Approximate values from a learned model for possibly hypothetical materials:

We ran ML-HSE06 on SnPtBa<sub>2</sub>O<sub>6</sub> (R-3m) and found that its predicted band gap is 3.08 eV.